Output of a DFT surrogate for real and hypothetical materials

Calculations on the TaB2–Ga2AsP(001) interface with ML-r²SCAN yield an areal energy density of the interface of 1.21 J m-2.

With ML-r²SCAN, we obtain for the (101) surface of BiVO4 in I41/a an ionisation energy of 6.31 eV.

Calculations on VPt9In2 in P6/mmm with ML-r²SCAN yield a modulus of rigidity (G) of 73 GPa.

With ML-r²SCAN+rVV10, we obtain for a (0 1 0)-oriented Na2MgSe2 surface in No. 72 an ionisation energy of 5.01 eV.

Calculations on Os(0001) deposited on W-ended tungsten carbide-structured WC(0001) with ML-r²SCAN+rVV10 (remark: this method failed a lab check) yield an interface separation energy of 6.24 J m-2.

Calculations on MgTiCl4 in P2/c with ML-r²SCAN+rVV10 yield an electron effective mass of 9.4 m0.

With ML-HSE06 with spin–orbit coupling, we obtain for the interface of In0.0625Al0.5625Ga0.375As0.9375P0.0625 with Ga0.5625In0.4375Sb grown on In0.5625Ga0.4375As(110) (remark: this method failed a lab check) a barrier height for holes going from In0.0625Al0.5625Ga0.375As0.9375P0.0625 to In0.4375Ga0.5625Sb of -1.23 eV.

With ML-HSE06 with spin–orbit coupling, we obtain for the interface of Ga0.9375In0.0625P with In0.5Al0.5As0.1875Sb0.8125 grown on In0.555Ga0.445As(110) (remark: this method failed a lab check) a barrier height for electrons going from In0.0625Ga0.9375P to In0.5Al0.5As0.1875Sb0.8125 of 0.45 eV.

Calculations on SrMn2CrF8 in No. 65 with ML-HSE06 yield an estimated energy band gap of 3.31 eV.

With ML-r²SCAN+rVV10, we obtain for FrPb2Cl5 in No. 140 an estimated energy band gap of 4.00 eV.

With ML-r²SCAN with HSE06's shift, we obtain for glassy zirconium yttrium oxynitride (Y/(Zr+Y) = 0.12, N/(N+O) = 0.48) (remark: a learned potential made the glass; this method failed a lab check) an estimated E_Tauc of 3.02 eV.

Calculations on glassy Si0.8Al0.2O1.9 with ML-HSE06 (remark: a learned potential made the glass) yield an estimated energy gap including band tails of 6.10 eV.

Calculations on glassy S0.83Ga0.17 with ML-r²SCAN with HSE06's shift (remark: a learned potential made the glass; this method failed a lab check) yield an estimated E_Tauc of 2.02 eV.

With ML-r²SCAN, we obtain for amorphous Ge48Al25Sc22Y5 oxynitride with 29% N (remark: a learned potential made the glass) an estimated energy gap including band tails of 3.03 eV.

With ML-HSE06 with spin–orbit coupling, we obtain for the interface of Al0.625Ga0.375As0.9375P0.0625 with In0.0625Al0.875Ga0.0625As grown on Al0.5625Ga0.4375As(001) (remark: this method failed a lab check) a barrier height for electrons going from Al0.625Ga0.375As0.9375P0.0625 to In0.0625Al0.875Ga0.0625As of -0.12 eV.

Calculations on the interface of GaSb with Al0.1875In0.8125As grown on In0.5625Al0.4375As(001) with ML-HSE06 with spin–orbit coupling (remark: this method failed a lab check) yield a barrier height for electrons going from GaSb to In0.8125Al0.1875As of -0.78 eV.

Calculations on amorphous Sr78Si19Y3 oxide with ML-HSE06 (remark: a learned potential made the glass) yield an estimated energy gap including band tails of 4.27 eV.

Calculations on MgFeCr4O8 in No. 143 with ML-r²SCAN+U and HSE06 yield a total (electronic + ionic) dielectric constant of 11.3.

With ML-r²SCAN+rVV10 with HSE06 band edges, we obtain for Au(001) deposited on cubic perovskite-structured KMgF3(110) an electron injection barrier of 4.15 eV.

Calculations on the MoRh3–AlGaAs2(110) interface with ML-r²SCAN yield an areal energy density of the interface of 0.60 J m-2.

Calculations on Cs3LaF6 in No. 14 with ML-r²SCAN yield an electron effective mass of 0.52 m0.

With ML-r²SCAN, we obtain for CaHfN2 in No. 62 (remark: without LO-TO splitting) a highest-frequency Γ mode without LO–TO splitting of 763 cm⁻¹.

Calculations on a (1 1 1)-oriented Sr2CaSnTeSe2S surface in No. 15 with an ML model of the study of adsorption in HSE06+D4 (starting from r²SCAN's structures) yield a sulfur adsorption energy E_ads at the HSE06-D4 level of -0.07 eV.

Calculations on the Zr2Si–AlGaAs2(001) interface with ML-r²SCAN yield an areal energy density of the interface of 0.25 J m-2.

With ML-HSE06, we obtain for chlorine on the oxygen site in Mg2Sn3O8 in No. 186 (remark: further charges may be stable) an E(1+/0) - E_VBM of 3.84 eV.

Calculations on glassy Ta0.83Ti0.17O2.42 with ML-r²SCAN+rVV10 (remark: a learned potential made the glass) yield a formation energy E_f of -3.07 eV atom⁻¹.

Calculations on melt-quenched amorphous Co0.32Ta0.3B0.2Si0.18 with ML-r²SCAN (remark: a learned potential made the glass) yield a formation energy E_f of -0.26 eV atom⁻¹.

With ML-HSE06, we obtain for Ho on Zn's site in La2MgZnTe5 in Cmc21 (remark: further charges may be stable; 4f levels left out) an E(0/1−) - E_VBM of 1.53 eV.

Calculations on RbY2CuSe4 in No. 63 with ML-r²SCAN (remark: without LO-TO splitting) yield a highest-frequency Γ mode without LO–TO splitting of 226 cm⁻¹.

With ML-PBEsol, we obtain for a (1 0 7)-oriented LuCr2Ga4 surface in No. 139 a work function Φ of 4.19 eV.

Calculations on Ir(001) deposited on molybdenum disilicide-structured MoSi2(001) with ML-r²SCAN+rVV10 (remark: this method failed a lab check) yield an interface separation energy of 5.54 J m-2.

Calculations on HgUO2(TeO3)2 in C2/m with ML-HSE06 yield an estimated energy band gap of 3.75 eV.